Surrogate-model predictions for real and hypothetical materials (not calculations)

Calculations on a neutral vacant Au site in Au6Ho3Sb5 in Pmmn, #59 (Au-rich) with ML-DFT-r2SCAN yield a formation enthalpy of 0.3 eV.

With ML-DFT-r2SCAN, we obtain for a neutral vacant O site in Al2BaO12Sr3Ta2 in P-4m2, #115 (O-rich) a formation enthalpy of 6.9 eV.

Calculations on a neutral vacant vanadium site in indium vanadate-III (V-rich) with ML-DFT-r2SCAN yield a formation enthalpy of 12.9 eV.

With ML-DFT-HSE06, we obtain for a neutral vacant O site in NbO5Sb in Cc, #9 (O-rich) a formation enthalpy of 2.5 eV.

With ML-DFT-r2SCAN, we obtain for a neutral N vacancy in Sc5ZrN4 in P2/m (N-rich) a formation enthalpy of 4.7 eV.

Calculations on a neutral vacant Co site in Co9Ga21Li14Ni6 in Pnma, #62 (Co-rich) with ML-DFT-r2SCAN yield a formation enthalpy of 0.2 eV.

With ML-r2SCAN+rVV10, we obtain for a neutral vacant S site in Mg4S3Te in R3m, #160 (S-rich) a formation enthalpy of 4.7 eV.

With ML-DFT-r2SCAN, we obtain for a neutral vacant N site in CeN2Zr in R-3m, #166 (N-rich) a formation enthalpy of 4.2 eV.

With ML-DFT-r2SCAN, we obtain for a neutral vacant Ni site in La2Ni3OsSi4 in P-4m2, #115 (Ni-rich) a formation enthalpy of 1.8 eV.

With ML-DFT-r2SCAN, we obtain for a neutral vacant O site in Al3B4O10 in I4/mmm, #139 (O-rich) a formation enthalpy of 5.3 eV.

With ML-DFT-r2SCAN, we obtain for a neutral vacant N site in AuNSc3 in Imma, #74 (N-rich) a formation enthalpy of 4.7 eV.

Calculations on a neutral vacant Rb site in Cd2RbTeZn2 in P4/m, #83 (Rb-rich) with ML-DFT-r2SCAN yield a formation enthalpy of 1.8 eV.

With ML-DFT-r2SCAN, we obtain for a neutral vacant Y site in Ir6O31Sr10Ta3Y3 in P63/mmc, #194 (Y-rich) a formation enthalpy of 8.2 eV.

With ML-r2SCAN+U, we obtain for a neutral Sr vacancy in Sr2FeWO6 in R-3m (Sr-rich) a formation enthalpy of 4.9 eV.

With ML-DFT-r2SCAN, we obtain for a neutral vacant Te site in IrSbTe in P4/nmm, #129 (Te-rich) a formation enthalpy of 3.5 eV.

Calculations on a neutral O vacancy in Y4Pt2O in P21/m (O-rich) with ML-DFT-r2SCAN yield a formation enthalpy of 6.3 eV.

Calculations on a neutral vacant Mg site in Mg3SSe2 in I-4m2, #119 (Mg-rich) with ML-r2SCAN+rVV10 yield a formation enthalpy of 5.9 eV.

Calculations on a neutral vacant O site in AsEuHO4 in P2/c, #13 (O-rich) with ML-DFT-r2SCAN yield a formation enthalpy of 1.9 eV.

With ML-r2SCAN+rVV10, we obtain for a neutral vacant S site in AgLiMgS4Si in Pc, #7 (S-rich) a formation enthalpy of 3.0 eV.

With ML-DFT-r2SCAN, we obtain for a neutral vacant Ru site in ruthenium dioxide in Pa-3, #205 (Ru-rich) a formation enthalpy of 4.2 eV.

With ML-DFT-r2SCAN, we obtain for a neutral vacant Rh site in CaGe6Rh4Se8 in P-1, #2 (Rh-rich) a formation enthalpy of 3.3 eV.

Calculations on a neutral vacant N site in LaN4Sc3 in P63/mmc, #194 (N-rich) with ML-DFT-r2SCAN yield a formation enthalpy of 2.6 eV.

With ML-DFT-r2SCAN, we obtain for a neutral vacant Y site in Si19Y30 in P-31m, #162 (Y-rich) a formation enthalpy of 1.0 eV.

Calculations on a neutral vacant Mg site in LaMg2Sr in P4/mmm, #123 (Mg-rich) with ML-DFT-r2SCAN yield a formation enthalpy of 1.0 eV.